Surrogate-model predictions

crystal & theory & remark & work of separation W_sep [J/m²] \\
\hline
Fm-3m Au(111) on Fd-3m LaRu2(100) & estimated r²SCAN+rVV10 & - & 2.77 \\
CuInO2(11-20) on SrTiO3(110) & estimated r²SCAN+rVV10 & - & 1.06 \\
Sc-terminated ScB2(0001) with a Ta(110) overlayer & estimated r²SCAN+rVV10 & this method has passed no lab check, and failed one on pairs that react & 3.59 \\
P63/m Nb3S4(10-10) on I-42d AgAlS2(101) & estimated r²SCAN+rVV10 & this method failed a lab check: work of separation & 1.02 \\
NdGa2(0001) on Rb2PtS2(011) & estimated r²SCAN+rVV10 & this method failed a lab check: work of separation & 1.01 \\
Pm-3m NdCd(100) on Pm-3m VRh3(100) & estimated r²SCAN+rVV10 & - & 4.45 \\
V2AlC(0001) on MgBe2N2(10-11) & estimated r²SCAN+rVV10 & this method failed a lab check: work of separation & 1.7 \\
NiSb(10-10) on VIr3(100) & estimated r²SCAN+rVV10 & - & 3.22 \\